Compound; Theory; Remark; Estimated E_Tauc [eV]
glassy La₂₄Se₇₆; ML-r2SCAN with HSE06's shift; "a learned potential made the glass; this method failed a lab check"; 1.82
melt-quenched amorphous Al₈₅Si₁₅; ML-r2SCAN with HSE06's shift; "a learned potential made the glass; this method failed a lab check"; 2.13